Surrogate-model predictions

According to ML-r2SCAN+rVV10, the Ti2AlN(0001)/hexagonal CdSe(0001)B interface (remark: this method failed a lab check: work of separation) has a work of separation of 3.2 J/m².
At the ML-r2SCAN+rVV10 level, the TbZn(100)/HfSi(210) interface shows a work of separation of 2.8 J/m².